Values estimated by a neural network for materials that may not exist (not simulated directly)

ordered Hf1.5Ti0.5As (space group Amm2) | ML-r²SCAN | unscreened plasma energy (minimum over polarisation directions): 2.32 eV
TaPd9Al2 (space group P4/mmm) | ML-r²SCAN | unscreened plasma energy (minimum over polarisation directions): 2.56 eV
AuRuSi (space group P-62m) | ML-r²SCAN | unscreened plasma energy (minimum over polarisation directions): 2.71 eV
Ta2RuB2 (space group P4/mbm) | ML-r²SCAN | unscreened plasma energy (minimum over polarisation directions): 3.56 eV
Sr2Pd5Pt5 (space group Pmmm) | ML-r²SCAN | unscreened plasma energy (minimum over polarisation directions): 4.04 eV
SrNiPt2Al4 (space group R-3m) | ML-r²SCAN | unscreened plasma energy (minimum over polarisation directions): 2.47 eV
La6Zn3GaAg2 (space group R3m) | ML-r²SCAN | unscreened plasma energy (minimum over polarisation directions): 2.43 eV
Os2MnB2 (space group P4/mbm) | ML-r²SCAN | unscreened plasma energy (minimum over polarisation directions): 2.90 eV
Co9CuGa2 (space group C2) | ML-r²SCAN | unscreened plasma energy (minimum over polarisation directions): 4.92 eV
Sr2Zn3In5 (space group Ibam) | ML-r²SCAN | unscreened plasma energy (minimum over polarisation directions): 4.36 eV
ZnPt4CuAl2 (space group Pm) | ML-r²SCAN | unscreened plasma energy (minimum over polarisation directions): 5.00 eV
MnPd2Pt (space group I-4m2) | ML-r²SCAN | unscreened plasma energy (minimum over polarisation directions): 3.33 eV